Estimates, from a fitted model

Columns: ML-estimated characteristic Debye temperature [kelvins]; ML-estimated thermal conductivity [W m⁻¹ K⁻¹]; ML-estimated volume per atom [Å³]; ML-estimated formation enthalpy [eV/at.]
intermetallic Mn7Ga3: 400 11 13.46 -0.18
intermetallic ZnTi3: 430 12 16.36 -0.15
intermetallic Er2CuPd2: 210 21 19.24 -0.75
Nb3Bi0.14Cd0.86: 240 11 18.57 0.00
Ba3Fe2Cu4As6: 260 2.9 21.1 -0.60
intermetallic La3In4Pd3: 200 10 24.0 -0.79
intermetallic LuAl2Zn5: 360 40 16.65 -0.32
LaNi2P1.58Ge0.42: 400 13 15.84 -0.97
niobium indium sulfide NbInS2: 240 9 20.5 -0.98
Y2Cu2Ag: 240 21 20.4 -0.26
NiSe2O7: 360 4.1 13.05 -0.87
intermetallic Zr0.8Nb2.2: 230 19 19.34 -0.06
yttrium cobalt silicide Y2CoSi8: 500 13 16.78 -0.48
intermetallic Zn20Co2Er (Fd-3m, #227): 340 28 14.89 -0.17
lanthanum vanadium telluride LaV4Te12: 190 1.1 26.9 -0.52
Hf5SiB2: 360 16 16.33 -0.71
zinc manganese sulfide Zn0.76Mn0.24S: 310 5.6 20.3 -1.03
intermetallic NbSnOs: 270 8 19.39 -0.18
Sn0.88Sb0.12Au: 150 25 22.2 -0.14
intermetallic Gd3Al2: 240 5.4 26.0 -0.43
Ba2FeRuO6: 410 3.1 13.20 -2.25
NiAg2H12C6O12: 290 1.2 10.04 -0.79
potassium cobalt arsenide K2CoAs2: 200 1.7 26.7 -0.46
gold palladium telluride Au0.07Pd0.93Te2 (P-3m1, #164): 210 17 24.0 -0.29
intermetallic Tb0.5Lu0.5: 170 11 30.4 -0.09
LuOs3Si2 (P6/mmm): 330 10 15.45 -0.51
Ba2CuO3: 330 2.0 17.09 -2.25
CaFe2As1.88P0.12: 260 2.9 17.04 -0.60
hafnium copper arsenide HfCuAs2: 280 10 17.19 -0.65
Si0.2Ge0.8O2: 420 6.4 12.73 -2.20
BaGdAgSe3: 210 0.9 27.0 -1.74
zinc chromium fluoride ZnCrF5: 440 2.4 12.12 -2.83